Read every value below as a machine-learned estimate of what the stated method would give, not as a calculation or measurement. Some random noise has been added.

What does ML-predicted r2SCAN+rVV10 give for the work of separation (relaxed separated slabs minus the joined interface, per unit area, with the impurity on its preferred side) of an overlayer of Rh(001) on ScPO4(100) (zircon structure) with S at 5.3 atoms per nm² at the buried interface (remark: this method failed a lab check: a work of adhesion's change between two substrates)? about 0.4 J/m2.
ML-predicted r2SCAN | the Ag(111)/fluorite-type CoSi2(111) stack with 4.7e14 atoms/cm² of C between the layers (remark: not checked against measurements) | separation energy per unit area (after relaxation, impurity kept on the side that minimizes the energy) | 1.0 J/m2
In this work, the interfacial work of separation for the interface between Sn(100) and Mo2B(101) (CuAl2 structure) containing an amount of O equivalent to 0.83 ML (remark: not checked against measurements) at the ML-predicted r2SCAN level is about 0.7 J/m2.
The table lists the ML-predicted r2SCAN+rVV10 relaxed film-substrate work of separation for the Cr(110)/VSi-ended A15-type V3Si(001) interface after the addition of S at a dose of 1.4e15 cm^-2 (remark: this method has passed no lab check, and failed one on pairs that react) as 2.1 J/m2.
